{"compound": "Al₀.₈₁₂₅In₀.₁₈₇₅P/AlAs heterojunction, (001) orientation, at the in-plane lattice constant of In₀.₅Al₀.₅P", "method": "ML-HSE06+SOC", "remark": "this method failed a lab check", "valence band discontinuity ΔE_v (positive if higher in In₀.₁₈₇₅Al₀.₈₁₂₅P) [eV]": -0.28}
{"compound": "In0.375Al0.625As0.8125P0.1875/AlAs0.9375Sb0.0625 on Ge(110)", "method": "ML-HSE06+SOC", "remark": "this method failed a lab check", "valence band discontinuity ΔE_v (positive if higher in In₀.₃₇₅Al₀.₆₂₅As₀.₈₁₂₅P₀.₁₈₇₅) [eV]": 0.13}
{"compound": "GaP₀.₇₅As₀.₂₅/AlP heterojunction, (001) orientation, at the in-plane lattice constant of GaAs", "method": "ML-HSE06+SOC", "remark": "this method failed a lab check", "valence band discontinuity ΔE_v (positive if higher in GaAs₀.₂₅P₀.₇₅) [eV]": 0.71}
{"compound": "Zn0.875Mg0.125Se/Ge on MgS(110)", "method": "ML-HSE06+SOC", "remark": "this method failed a lab check", "valence band discontinuity ΔE_v (positive if higher in Zn₀.₈₇₅Mg₀.₁₂₅Se) [eV]": -1.64}
{"compound": "GaSb₀.₅₆₂₅As₀.₄₃₇₅/In₀.₃₁₂₅Al₀.₃₁₂₅Ga₀.₃₇₅As heterojunction, (001) orientation, at the in-plane lattice constant of InP", "method": "ML-HSE06+SOC", "remark": "this method failed a lab check", "valence band discontinuity ΔE_v (positive if higher in GaAs₀.₄₃₇₅Sb₀.₅₆₂₅) [eV]": 0.55}
{"compound": "MgS0.1875Se0.8125/In0.875Ga0.125As0.3125P0.6875 on InP(001)", "method": "ML-HSE06+SOC", "remark": "this method failed a lab check", "valence band discontinuity ΔE_v (positive if higher in MgS₀.₁₈₇₅Se₀.₈₁₂₅) [eV]": -1.58}
{"compound": "GaAs/Al₀.₂₅Ga₀.₇₅As₀.₉₃₇₅Sb₀.₀₆₂₅ heterojunction, (001) orientation, at the in-plane lattice constant of Si₀.₇₅Ge₀.₂₅", "method": "ML-HSE06+SOC", "remark": "this method failed a lab check", "valence band discontinuity ΔE_v (positive if higher in GaAs) [eV]": 0.01}
{"compound": "InAs/Ga₀.₈₇₅In₀.₁₂₅Sb heterojunction, (001) orientation, at the in-plane lattice constant of InP", "method": "ML-HSE06+SOC", "remark": "this method failed a lab check", "valence band discontinuity ΔE_v (positive if higher in InAs) [eV]": -0.75}